Rough figures, taken from calculations and perturbed at random

Q: What does approximate r2SCAN give for the -2 state of C in interstitial configuration in HfO2 (polar orthorhombic)?
A: The migration enthalpy (along [0 0 1]) is 1.62 eV.

Q: What does approximate HSE06 give for the 1NN complex of a single N atom replacing P with the V_P defect in zinc-blende GaP (remark: N_P–v_P can rearrange into a lower defect; v_P can rearrange into a lower defect)?
A: The binding energy associated with N_P(0) + v_P(+3) → N_P–v_P(+3) is 0.34 eV.

Q: What does approximate HSE06 give for N at an O site next to a Zn atom occupying an In site in bixbyite In2O3 (Ia-3)?
A: The binding energy associated with N_O(+3) + Zn_In(-1) → N_O–Zn_In(+2) is 2.45 eV.

Q: What does approximate HSE06 give for the Li_Zn-Mg_Zn pair in crystalline InGaZnO4, with Ga and Zn ordered in rows?
A: The +1/0 level relative to the VBM is 0.43 eV.

Q: What does approximate HSE06 give for C on O's site next to interstitial H in Hf0.5Zr0.5O2 in hafnia's polar orthorhombic form, with Hf and Zr in alternate (001) planes?
A: The (+1/-1) level measured from the valence band maximum is 2.86 eV.

Task: estimate the approximate HSE06 result for the C_S substitutional defect with one C atom in place of a host S atom as its nearest neighbour in bulk 2H-MoS2.
Answer: E_B (neutral) 1.41 eV

Task: estimate the approximate HSE06 result for hafnium at a silicon site next to substitutional phosphorus on the silicon sublattice in β-Si3N4 (P63/m).
Answer: -1/-3 level below the conduction band minimum 0.82 eV

Q: What does approximate HSE06 give for a nearest-neighbor pair of a strontium atom occupying a lanthanum site and a Sr_La substitution in rhombohedral LaAlO3 (remark: the host may rearrange around Sr_La–Sr_La(+1))?
A: The ε(+1/0) − E_V is 0.08 eV.

Task: estimate the approximate HSE06 result for B in place of one C atom paired with a vacant C site in 4H-SiC.
Answer: energy released by the reaction B_C(-1) + v_C(+2) → B_C–v_C(+1) 1.6 eV

Q: What does approximate HSE06 give for the first-neighbour pair formed by Li at a site normally held by Al and Hf occupying one Al site in wurtzite AlN (P63mc)?
A: The binding energy for E_F pinned at mid-gap is 1.29 eV.

Q: What does approximate HSE06 give for the F_O-V_O pair in the +3 charge state in β-Ga2O3 (remark: The guest and the vacancy have formal charges of one sign, so they may repel, and be kept together only by the definition)?
A: The migration barrier (along [0 1 0]) is 0.84 eV.

Q: What does approximate HSE06 give for C on Si's site next to Ga on Si's site in α-quartz SiO2?
A: The association energy for C_Si(0) + Ga_Si(-1) → C_Si–Ga_Si(-1) is 0.71 eV.